Surrogate-model predictions

When a pair made of substitutional Al on the Hf site and substitutional Nb on the Hf site in ferroelectric orthorhombic hafnium dioxide is calculated with ML-predicted HSE06, the pairing energy (> 0 is attractive) for $\mathrm{Al_{Hf}}$ (q = -1) + $\mathrm{Nb_{Hf}}$ (q = -1) -> ($\mathrm{Al_{Hf}}$–$\mathrm{Nb_{Hf}}$) (q = -2) is -0.09 eV.
When a pair made of a Co interstitial defect and a H interstitial defect in 4H-carborundum is calculated with ML-HSE06, the pairing energy (> 0 is attractive) for $\mathrm{Co_{i}}$ (q = +1) + $\mathrm{H_{i}}$ (q = 0) -> ($\mathrm{Co_{i}}$–$\mathrm{H_{i}}$) (q = +1) is 1.37 eV.